# Predictions of a model fitted to DFT for possibly hypothetical materials

With ML-r²SCAN, we obtain for Cu4Pt2In5 [P2/m, No. 10] a minimum plasma energy ħω_p of 4.88 eV.
With ML-r²SCAN, we obtain for Rh3IrGe4 [Pm, No. 6] a minimum plasma energy ħω_p of 2.33 eV.
Calculations on Sr3Fe3Zn2 [Cmcm, No. 63] with ML-r²SCAN yield a minimum plasma energy ħω_p of 1.26 eV.
With ML-r²SCAN, we obtain for Zr2Rh4Ir2Ti [I4/mmm] a minimum plasma energy ħω_p of 4.55 eV.
With ML-r²SCAN, we obtain for HfMnC2 [R-3m, No. 166] a minimum plasma energy ħω_p of 2.50 eV.
With ML-r²SCAN, we obtain for Zr4SeAl2 [I4mm] a minimum plasma energy ħω_p of 1.99 eV.
Calculations on La2WCBi [P4/mmm, No. 123] with ML-r2SCAN+rVV10 yield a minimum plasma energy ħω_p of 3.16 eV.
Calculations on Sr2Ir4Pt4Rh [P4/mmm, No. 123] with ML-r²SCAN yield a minimum plasma energy ħω_p of 3.11 eV.
Calculations on Ba6Ta2Be17Zn2Ge [Pmma, No. 51] with ML-r²SCAN yield a minimum plasma energy ħω_p of 0.87 eV.
With ML-r2SCAN+rVV10, we obtain for YZrSe3 [C2] a minimum plasma energy ħω_p of 1.81 eV.
With ML-r²SCAN, we obtain for ZnLi5 [Cmmm, No. 65] a minimum plasma energy ħω_p of 6.32 eV.
With ML-r²SCAN, we obtain for Sr3Cr4Ga2 [C2/m, No. 12] a minimum plasma energy ħω_p of 0.71 eV.
With ML-r2SCAN+rVV10, we obtain for BaHgF [P4/nmm] a minimum plasma energy ħω_p of 0.65 eV.
Calculations on Al6In3Se4S8 [P-3m1, No. 164] with ML-r²SCAN yield a minimum plasma energy ħω_p of 0.46 eV.
With ML-r²SCAN, we obtain for Ca8Pd3Cu2 [Cmmm, No. 65] a minimum plasma energy ħω_p of 2.77 eV.
With ML-r²SCAN, we obtain for ZnMn2Cu3 [P4/mmm, No. 123] a minimum plasma energy ħω_p of 5.17 eV.